# Output of a DFT surrogate for known or invented materials (not first-principles results)

| Crystal | Space group | Case | Method | Remark | Result |
|---|---|---|---|---|---|
| ReIr₄Pt₅ | P6₂22, #180 | - | ML-r2SCAN meta-GGA | - | estimated electronic band gap 0.00 eV |
| ZrTe₅(010) [Cmcm] on a CsF(100) [Fm-3m] substrate | - | - | ML-r²SCAN+rVV10 | this method failed a lab check | work of separation 0.17 J m-2 |
| Be₄Al₃GePd₃ | P4/mmm, #123 | - | ML-r2SCAN meta-GGA | - | estimated electronic band gap 0.00 eV |
| Zn₃MnS₄ | I-42m, #121 | neutral Mn vacancy, Mn-rich | ML-r²SCAN+rVV10 | - | formation energy E_f 4.36 eV |
| NiPt(001) surface | P4/mmm, #123 | - | ML-r2SCAN meta-GGA | - | work function 4.49 eV |
| Li3BN2 | P21/c | C on N's site | ML-r²SCAN with HSE06 band edges | further charges may be stable | ε(0/-) − Ev 1.80 eV |
| HfNb₃O₆ | R-3, #148 | at 300 K | ML-r2SCAN meta-GGA | - | isotopically pure lattice thermal conductivity 12.5 W/mK |
| LaF3 | Pnma | F migration by the interstitial mechanism, charge: -1, path: the easiest | ML-r²SCAN on a learned potential's paths | - | migration energy ΔEm 0.29 eV |